Estimates, from a fitted model

For each compound: ML-estimated volume per atom [Å³]; ML-estimated Debye θ [kelvin]; ML-estimated Young's modulus [gigapascals]; ML-estimated melting point [kelvins]
Ca₆H₁₀N₃S is 12.7 481 76 1143
DyPSe4 is 26 195 41.6 1203
Cs₂F₆NaSc is 17.6 287 53 1128
AsF₃O₄Sn₃ is 16.7 227 39.9 816
AlP₂Rb₃ is 33 181 23.1 1027
KP₂H₈C₂IO₆ is 12.3 273 24.1 600
PtH₄C₆SeN₂Cl₃ is 15.2 188 15.8 518
VZn₂ is 14.2 389 163 1353
Ga₃O₈Rb₂Sb is 15.7 342 84 1552
KTe4H5C3SN2 is 19.6 161 14.9 542
EuNiAs is 20 249 99 1588
BaLiCrP3 is 21 317 77 1301
AlBi2Te2ICl4 is 32 143 24.2 700
HgH₃C₄N₂Cl₂ is 14.1 184 15.0 513
N₂SeTe₂Y₄ is 24 252 88 1924
BaCaGe₂O₆ is 14.6 397 109 1629
Ge₂RhSmSn₄ is 22 228 87 1017
NdSc12 is 26 317 75 1588
Ca₅HfP₃ is 26 314 69 1752
Yb3B4 is 14.1 341 141 1994
Cu₆La₆O₂₁SrTa₂ is 12.6 434 194 1894
Ce₂Pt is 28 160 56 1443
CaCsO₄P is 15.7 356 71 1567
Cl₂F₄GeH₈O₂ is 12.5 227 14.2 287